Properties predicted by machine learning for known or invented materials (not first-principles results)

A (111) slab of Si3Ta5 in No. 140 was studied in ML-r2SCAN, where its work function Φ equals 4.24 eV.